Properties predicted by machine learning for real and hypothetical materials (not first-principles results)

Formula  Theory  Remark  Electron barrier from the first layer into the second [eV]
junction between SrTiO3 and SrSnO3, pseudomorphic on KTaO3(001)  an ML model of a dielectric-dependent hybrid+SOC  this method failed a lab check  0.2
junction between PbSnO3 and Ca0.5Pb0.5Zr0.5Sn0.5O3, pseudomorphic on SrHf0.25Sn0.75O3(001)  an ML model of a dielectric-dependent hybrid+SOC  this method failed a lab check  1.8
junction between BaSnO3 and KSbO3, pseudomorphic on SrHf0.5Ti0.5O3(001)  an ML model of a dielectric-dependent hybrid+SOC  this method failed a lab check  -2.0
junction between β-Al0.25In0.5Ga1.25O3 and β-AlxIn1−xGaO3 (x = 0.5), pseudomorphic on β-Al0.5Ga1.5O3(010)  an ML model of a dielectric-dependent hybrid+SOC  this method failed a lab check  0.2